# Estimates from a network trained on simulations for known or invented materials

[ML-r2SCAN+rVV10] olivine-type BeAl2O4(101)/Ru(0001) interface (remark: this method failed a lab check): ideal work of separation = 1.50 J/m²
[ML-r2SCAN+rVV10] CuAl2-type Ni2B(112)/Cr(110) interface (remark: this method failed a lab check): ideal work of separation = 4.43 J/m²
[ML-r2SCAN+rVV10] scheelite-type PbWO4(001)/TiAl(101) interface (remark: this method failed a lab check): ideal work of separation = 1.49 J/m²
[ML-r2SCAN+rVV10] orthorhombic perovskite-type LaInO3(100)/AgMg(110) interface (remark: this method failed a lab check): ideal work of separation = 1.63 J/m²
[ML-r2SCAN+rVV10] scheelite-type CaWO4(001)/Sn(100) interface (remark: this method failed a lab check): ideal work of separation = 0.32 J/m²
[ML-r2SCAN+rVV10] Pb(001) on PtCoO2(11−20) (delafossite structure) (remark: this method failed a lab check): ideal work of separation = 1.54 J/m²
[ML-r2SCAN+rVV10] rhombohedral MoB2-type MoB2(10−14)/Ir(111) interface (remark: this method failed a lab check): ideal work of separation = 4.17 J/m²
[ML-r2SCAN+rVV10] W-terminated tungsten carbide-type WC(0001)/Sb(0001) interface (remark: this method failed a lab check): ideal work of separation = 1.70 J/m²
[ML-r2SCAN+rVV10] TiN(001) on B-ended AlB2(0001) (aluminium diboride structure) (remark: this method failed a lab check): ideal work of separation = 1.99 J/m²
[ML-r2SCAN+rVV10] Co(0001) on OsO2(110) (rutile structure) (remark: this method failed a lab check): ideal work of separation = 2.64 J/m²
[ML-r2SCAN+rVV10] rock salt-type MgO(110)/Ce(001) interface (remark: this method failed a lab check): ideal work of separation = 2.14 J/m²
[ML-r2SCAN+rVV10] SiO2(111) (α-cristobalite type)/Pt(111) interface (remark: this method failed a lab check): ideal work of separation = 0.68 J/m²
[ML-r2SCAN+rVV10] anti-CdI2-type Ta2C(0001)/RuAl(110) interface (remark: this method failed a lab check): ideal work of separation = 5.36 J/m²
[ML-r2SCAN+rVV10] wolframite-type MgWO4(010)/AgMg(110) interface (remark: this method failed a lab check): ideal work of separation = 0.71 J/m²
[ML-r2SCAN+rVV10] TaN(10−10) (tungsten carbide type)/Pt(111) interface (remark: this method failed a lab check): ideal work of separation = 2.46 J/m²
[ML-r2SCAN+rVV10] N-terminated ε-Fe2N-type Ta2N(−12−11)/W(110) interface (remark: this method failed a lab check): ideal work of separation = 4.41 J/m²